## amorphous Te-Se-Sb (14 at.% Se and 9 at.% Sb, balance Te)
ML-r2SCAN+D3 results
remark: a learned potential made the glass
formation energy: 0.1 eV atom⁻¹

## amorphous SiAlON (26.1 at.% Si, 13.5 at.% Al, 36.2 at.% O and 24.2 at.% N)
ML-DFT-r2SCAN results
remark: a learned potential made the glass
formation energy: -2.2 eV atom⁻¹

## amorphous As25Sb21Se24Te30
ML-r2SCAN+D3 results
remark: a learned potential made the glass
formation energy: 0.0 eV atom⁻¹

## amorphous magnesium tantalum silicon oxide (Mg₀.₅₇Ta₀.₃₁Si₀.₁₂O₁.₅₈₅)
ML-DFT-r2SCAN results
remark: a learned potential made the glass
formation energy: -3.0 eV atom⁻¹

## amorphous S-Ge-Si-As (33 at.% Ge, 26 at.% Si and 3 at.% As, balance S)
ML-r2SCAN+D3 results
remark: a learned potential made the glass
formation energy: -0.2 eV atom⁻¹

## amorphous aluminum tantalum silicon oxide (Al₀.₆Ta₀.₂₄Si₀.₁₆O₁.₈₂)
ML-DFT-r2SCAN results
remark: a learned potential made the glass
formation energy: -3.0 eV atom⁻¹

## Si-Sc-Y-Sr-O glass (cation ratio Si:Sc:Y:Sr = 57:27:8:8)
ML-DFT-r2SCAN results
remark: a learned potential made the glass
formation energy: -3.2 eV atom⁻¹

## amorphous SiAlSrON (21.4 at.% Si, 10.7 at.% Al, 6.1 at.% Sr, 55.6 at.% O and 6.2 at.% N)
ML-DFT-r2SCAN results
remark: a learned potential made the glass
formation energy: -2.9 eV atom⁻¹

## amorphous Ge42Si16Ga21Se21
ML-r2SCAN+D3 results
remark: a learned potential made the glass
formation energy: -0.2 eV atom⁻¹

## amorphous lanthanum aluminum silicon oxide (La₀.₅₄Al₀.₂₄Si₀.₂₂O₁.₆₁)
ML-DFT-r2SCAN results
remark: a learned potential made the glass
formation energy: -3.4 eV atom⁻¹

## amorphous Si91Ta9 oxynitride with 40% N
ML-DFT-r2SCAN results
remark: a learned potential made the glass
formation energy: -2.0 eV atom⁻¹

## amorphous Te-Sb-As (23 at.% Sb and 5 at.% As, balance Te)
ML-r2SCAN+D3 results
remark: a learned potential made the glass
formation energy: 0.0 eV atom⁻¹

## amorphous Ta49Si35La16 oxide
ML-DFT-r2SCAN results
remark: a learned potential made the glass
formation energy: -3.1 eV atom⁻¹

## amorphous Se-Sb-Ge (24 at.% Sb and 18 at.% Ge, balance Se)
ML-r2SCAN+D3 results
remark: a learned potential made the glass
formation energy: -0.2 eV atom⁻¹

## amorphous silicon yttrium magnesium oxide (Si₀.₅₁Y₀.₄₄Mg₀.₀₅O₁.₇₃)
ML-DFT-r2SCAN results
remark: a learned potential made the glass
formation energy: -3.3 eV atom⁻¹

## amorphous Te-As-Se (21 at.% As and 19 at.% Se, balance Te)
ML-r2SCAN+D3 results
remark: a learned potential made the glass
formation energy: 0.1 eV atom⁻¹

## amorphous Sb-Ge-Ga (12 at.% Ge and 8 at.% Ga, balance Sb)
ML-r2SCAN+D3 results
remark: a learned potential made the glass
formation energy: 0.0 eV atom⁻¹

## amorphous Si93Ta7 oxynitride with 35% N
ML-DFT-r2SCAN results
remark: a learned potential made the glass
formation energy: -2.1 eV atom⁻¹

## amorphous Ge4Ga7Te38Se51
ML-r2SCAN+D3 results
remark: a learned potential made the glass
formation energy: -0.1 eV atom⁻¹

## amorphous Mg46Si39Y15 oxide
ML-DFT-r2SCAN results
remark: a learned potential made the glass
formation energy: -3.1 eV atom⁻¹

## amorphous Si77Sc23 oxynitride with 32% N
ML-DFT-r2SCAN results
remark: a learned potential made the glass
formation energy: -2.4 eV atom⁻¹

## amorphous Se-Si-Te-As (27 at.% Si, 8 at.% Te and 3 at.% As, balance Se)
ML-r2SCAN+D3 results
remark: a learned potential made the glass
formation energy: -0.3 eV atom⁻¹

## amorphous silicon tantalum oxide (Si₀.₇₄Ta₀.₂₆O₂.₁₃)
ML-DFT-r2SCAN results
remark: a learned potential made the glass
formation energy: -2.9 eV atom⁻¹

## amorphous silicon scandium titanium oxide (Si₀.₇₄Sc₀.₂₂Ti₀.₀₄O₁.₈₉)
ML-DFT-r2SCAN results
remark: a learned potential made the glass
formation energy: -3.1 eV atom⁻¹

## amorphous SrSiTiON (21 at.% Sr, 20.6 at.% Si, 2.2 at.% Ti, 35.4 at.% O and 20.8 at.% N)
ML-DFT-r2SCAN results
remark: a learned potential made the glass
formation energy: -2.4 eV atom⁻¹

## amorphous silicon tantalum titanium oxide (Si₀.₅₃Ta₀.₃₃Ti₀.₁₄O₂.₁₆₅)
ML-DFT-r2SCAN results
remark: a learned potential made the glass
formation energy: -2.9 eV atom⁻¹

## amorphous SiTaAlON (20.4 at.% Si, 9.7 at.% Ta, 4.5 at.% Al, 52.3 at.% O and 13.1 at.% N)
ML-DFT-r2SCAN results
remark: a learned potential made the glass
formation energy: -2.5 eV atom⁻¹

## amorphous Si21Pb8Te71
ML-r2SCAN+D3 results
remark: a learned potential made the glass
formation energy: 0.0 eV atom⁻¹

## amorphous gallium tantalum silicon strontium oxide (Ga₀.₄₁Ta₀.₄₁Si₀.₁₂Sr₀.₀₆O₁.₉₄)
ML-DFT-r2SCAN results
remark: a learned potential made the glass
formation energy: -2.8 eV atom⁻¹

## amorphous MgGeON (26.9 at.% Mg, 18.7 at.% Ge, 34.8 at.% O and 19.6 at.% N)
ML-DFT-r2SCAN results
remark: a learned potential made the glass
formation energy: -1.9 eV atom⁻¹

## amorphous Se-Te-As-Ga (33 at.% Te, 6 at.% As and 5 at.% Ga, balance Se)
ML-r2SCAN+D3 results
remark: a learned potential made the glass
formation energy: 0.0 eV atom⁻¹

## amorphous As-Se-Si-Te (31 at.% Se, 16 at.% Si and 7 at.% Te, balance As)
ML-r2SCAN+D3 results
remark: a learned potential made the glass
formation energy: -0.1 eV atom⁻¹